Source of all values: a machine-learned model estimating the named method's output, not calculations or measurements. Some random noise has been added.

For interstitial B attached to a complex of one vacancy and two Mg on adjoining lattice sites in diamond-cubic germanium, estimated HSE gives the attachment energy (one extra neutral interstitial joining a neutral cluster, positive if bound) as 2.94 eV.
Applied to Cu at an interstitial site held at a cluster of four Al substituted next to a vacancy in Si (remark: all defects neutral), estimated HSE gives the binding energy of the added interstitial as 1.7 eV.
The estimated HSE data give the complex binding energy (energy cost of separating the pair) for neutral defects for the Pt_i-H_Si complex in zinc blende SiGe (F-43m, ordered mixed crystal) as 2.6 eV.
If estimated HSE is used for a Na–Li defect pair (Na$_\text{i}$–Li$_\text{i}$) in zinc-blende Si$_{0.5}$Ge$_{0.5}$ (F$\bar{4}$3m, ordered alloy phase), the resulting pair binding energy (isolated defects minus complex) for neutral pair from neutral constituents is 0.9 eV.
If estimated HSE is used for a vacancy whose nearest neighbours include one C in diamond cubic Si (Fd-3m) with the Sc interstitial attached, the resulting attachment energy (one extra neutral interstitial joining a neutral cluster, positive if bound) is about 4.51 eV.
The predicted binding energy (positive if they attract) (between neutral defects) for Pd on Ge's site next to interstitial O in diamond-cubic Ge (Fd-3m), using estimated HSE, is about 0.40 eV.
Based on estimated HSE, the interstitial trapping energy (energy before capture minus energy after, neutral charge states throughout) for the defect in α-Ge made by adding an extra Ru atom between lattice sites to a monovacancy with three Sb substituted in its first shell is estimated at 2.00 eV.
Q: What is the estimated HSE total binding energy for the Al2ZnV complex in diamond-cubic Ge (Fd-3m) (remark: all defects neutral)? A: 2.18 eV.
At the estimated HSE level, the cumulative binding energy for a single MgBi3V defect in diamond cubic Si (Fd-3m) (remark: all defects neutral) is 7.5 eV.
Estimated HSE | a P_Ge-Cu_i pair in Ge | binding energy (positive if they attract) (between neutral defects) | about 0.0 eV
At the estimated HSE level, the binding energy of the complex for neutral defects (energy cost of separating the pair) for magnesium at the germanium position next to zirconium at the germanium position in zinc blende Si0.5Ge0.5 (ordered alloy phase) is 1.2 eV.
Applied to interstitial C added to a complex of one vacancy and four Al on adjoining lattice sites in Si (remark: all defects neutral), estimated HSE gives the incremental interstitial binding energy as about 4.79 eV.
For a vacancy decorated with two In on adjacent substitutional sites in elemental silicon with Au at an interstitial site attached (remark: all defects neutral), the stepwise interstitial binding energy expected from estimated HSE is 3.70 eV.
We consider Cl on Si's site next to interstitial C in diamond cubic Si (Fd-3m), for which the estimated HSE binding energy of the complex (energy released on pairing) for neutral defects is 2.5 eV.
